Learned estimates of DFT results for materials that may not exist.

Q: What does ML-r2SCAN give for Zn3Co5 intermetallic (Im-3m)?
A: The absorption of a small sphere in water (400 to 700 nm) is 19.8 μm²/μm³.

Task: estimate the ML-r2SCAN result for the strontium calcium rhodium arsenide Sr2CaRh4As3 (P-4m2).
Answer: absorption of a small sphere in water (400 to 700 nm) 18.8 μm²/μm³